Calculated results with some random noise added

With approximate HSE, we obtain for the Al-Al pair (Al(Ga)–Al(Ga)) in beta-gallia an E_bind for EF at the CBM (positive = bound) of 0.47 eV.

Calculations on interstitial Pd diffusion in α-quartz silicon dioxide (P3_221, No. 154) (q = +1, unpaired electrons: 1) with approximate r²SCAN yield a migration energy barrier along the [0 0 1] direction of 0.65 eV.

With approximate HSE, we obtain for La on Zr's site next to La on Zr's site in HfZrO4 (Pc) (an ordered alloy) an E_bind for La(Zr) (q = -1) + La(Zr) (q = -1) → (La(Zr)–La(Zr)) (q = -2) (positive = bound) of -0.11 eV.

With approximate HSE, we obtain for the S-Si pair (S(C)–Si(C)) in C (carbon) (Fd-3m, No. 227) a (+2/+1) thermodynamic transition level above the valence band edge of 2.94 eV.

Calculations on interstitial vanadium diffusion in garnet Y3Al5O12 (Ia-3d, No. 230) (q = +2, unpaired electrons: 3) with approximate r²SCAN yield a ΔEm for 3D migration of 1.04 eV.

Calculations on the Be-Sc pair (Be(Ga)–Sc(Ga)) in GaN (gallium(III) nitride) with approximate HSE yield a (0/−1) thermodynamic transition level above the valence band edge of 0.25 eV.

With approximate HSE, we obtain for the N-H pair (N(Ge)–H(i)) in Ge (germanium) an E_bind for neutral defects (positive = bound) of 2.65 eV.

Calculations on Lu on Hf's site next to Mg on Hf's site in monoclinic HfO2 (P21/c) with approximate HSE (remark: the host may rearrange around Lu_Hf–Mg_Hf(+2); the host may rearrange around Mg_Hf(+1)) yield an E_bind for Lu(Hf) (q = +1) + Mg(Hf) (q = +1) → (Lu(Hf)–Mg(Hf)) (q = +2) (positive = bound) of 0.51 eV.

With approximate HSE, we obtain for In vacancy in zinc-blende InP (F-43m) (remark: v_In(0) can rearrange into a lower defect; the host may rearrange around v_In(0); v_In can rearrange into a lower defect) a (0/−1) thermodynamic transition level below the conduction band edge of 0.91 eV.

Calculations on C migration by the interstitial mechanism in BAs (F-43m) (zinc-blende, charge 0, unpaired electrons: 2) with approximate r²SCAN (remark: If the spin changes on the way, to 0 unpaired electrons, the barrier in r2SCAN could be as low as 0.84 eV; If the spin changes on the way, to 0 unpaired electrons, the barrier in HSE06 could be as low as 0.78 eV) yield a ΔEm for 3D migration of 0.81 eV.

With approximate HSE, we obtain for the N-H pair (N(O)–H(i)) in MgO (magnesia) (remark: N_O–H_i(+4) may not be converged) an E_bind for N(O) (q = +3) + H(i) (q = +1) → (N(O)–H(i)) (q = +4) (positive = bound) of -0.37 eV.

With approximate HSE, we obtain for the Al-Hf pair (Al(Si)–Hf(Si)) in β-trisilicon tetranitride (remark: some electrons of Al_Si–Hf_Si(-2) may be the host's own) a (−1/−2) thermodynamic transition level above the valence band edge of 5.51 eV.

Calculations on Si replacing Y in cubic yttrium(III) oxide with approximate HSE (remark: some electrons of Si_Y(-2) may be the host's own) yield a (−1/−2) thermodynamic transition level above the valence band edge of 5.74 eV.

With approximate HSE, we obtain for the Mg-W pair (Mg(Zn)–W(In)) in InGaZnO4 (indium gallium zinc oxide) (P2/m, No. 10) (an ordered alloy) (remark: Mg_Zn–W_In(+3) may not be converged; W_In(+3) may not be converged) an E_bind for EF at midgap (positive = bound) of 0.23 eV.

With approximate HSE, we obtain for the Bi-C pair (Bi(Si)–C(Si)) in Si (elemental silicon) an E_bind for Bi(Si) (q = 0) + C(Si) (q = 0) → (Bi(Si)–C(Si)) (q = 0) (positive = bound) of 0.37 eV.

Calculations on interstitial Sn diffusion in hexagonal boron nitride (P6_3/mmc, No. 194) (q = +2) with approximate r²SCAN yield a migration energy in the (0 0 1) plane of 0.92 eV.

Calculations on interstitial Cr diffusion in zinc-blende ZnS (F-43m, No. 216) (q = +1, unpaired electrons: 5) with approximate HSE yield a ΔEm for 3D migration of 0.84 eV.

Calculations on the Sr-Zr pair (Sr(La)–Zr(La)) in hexagonal lanthanum(III) oxide (P-3m1, No. 164) with approximate HSE (remark: the host may rearrange around Sr_La–Zr_La(+1)) yield a (+1/0) thermodynamic transition level above the valence band edge of 0.07 eV.

With approximate HSE, we obtain for interstitial He diffusion in AlAs (aluminium arsenide) (q = 0) a ΔEm for 3D migration of 0.83 eV.

Calculations on Sn migration by the vacancy mechanism in GaP (F-43m) (zinc-blende, on Ga's site, paired with a vacancy of Ga, charge -2) with approximate r²SCAN yield a ΔEm for 3D migration of 1.73 eV.

Calculations on interstitial B diffusion in ZnSe (zinc(II) selenide) (q = +1) with approximate r²SCAN yield a ΔEm for 3D migration of 0.35 eV.

With approximate HSE, we obtain for an interstitial H atom in wurtzite beryllia (P6_3mc, No. 186) a (+1/−1) thermodynamic transition level above the valence band edge of 5.94 eV.

With approximate HSE, we obtain for the N-Sc pair (N(O)–Sc(Zr)) in monoclinic zirconium oxide (P2_1/c, No. 14) (remark: the host may rearrange around N_O(+3)) an E_bind for N(O) (q = +3) + Sc(Zr) (q = -1) → (N(O)–Sc(Zr)) (q = +2) (positive = bound) of 1.64 eV.

With approximate HSE, we obtain for the H-H pair (H(i)–H(i)) in 2H-tungsten disulphide (P6_3/mmc, No. 194) an E_bind for EF at midgap (positive = bound) of 1.96 eV.